Estimates for ideal, clean interfaces

We ran estimated r2SCAN+rVV10 on a film of ThRh$_3$ (100) (Pm$\bar{3}$m) on Cs$_2$O (10$\bar{1}$4) (R$\bar{3}$m) (remark: this method failed a lab check: work of separation) and found that its W$_{sep}$ is 1.4 J m⁻².
When a film of Bi$_4$Se$_3$ (0001) (R$\bar{3}$m) on Mo (100) (Im$\bar{3}$m) is calculated with estimated r2SCAN+rVV10, the W$_{sep}$ is 2.8 J m⁻².
When a film of Ag$_3$Sn (001) (Pmmn) on Ti$_2$O (10$\bar{1}$0) (P$\bar{3}$m1) is calculated with estimated r2SCAN+rVV10, the W$_{sep}$ is 3.5 J m⁻².
We ran estimated r2SCAN+rVV10 on a film of PtSi (011) (Pnma) on BaS$_3$ (101) (P$\bar{4}$2$_1$m) (remark: this method failed a lab check: work of separation) and found that its W$_{sep}$ is 1.1 J m⁻².
We ran estimated r2SCAN+rVV10 on a film of V$_2$AlC (0001) (P6$_3$/mmc) on KSmS$_2$ (0001) (R$\bar{3}$m) (remark: this method failed a lab check: work of separation) and found that its W$_{sep}$ is 0.4 J m⁻².
When a film of PtIn$_2$ (111) (Fm$\bar{3}$m) on WSe$_2$ (0001) (P6$_3$/mmc) is calculated with estimated r2SCAN+rVV10 (remark: this method failed a lab check: work of separation), the W$_{sep}$ is 0.5 J m⁻².
We ran estimated r2SCAN+rVV10 on a film of YCuS$_2$ (100) (Pnma) on WSe$_2$ (0001) (P6$_3$/mmc) and found that its W$_{sep}$ is 0.3 J m⁻².
When P21/m Nb2Se3(10-1) on I-43d Y2C3(110) is calculated with estimated r2SCAN+rVV10, the W$_{sep}$ is 1.8 J m⁻².